Estimated by a model fitted to DFT

{"formula": "CuZn(110)/VSi₂(112̄1)", "xc": "surrogate r2SCAN+rVV10", "remark": "this method has passed no lab check, and failed one on pairs that react", "ideal work of separation [J m⁻²]": 2.3}
{"formula": "La(001)/LaPO₄(010)", "xc": "surrogate r2SCAN+rVV10", "remark": "this method failed a lab check: a work of adhesion's change between two substrates", "ideal work of separation [J m⁻²]": 0.82}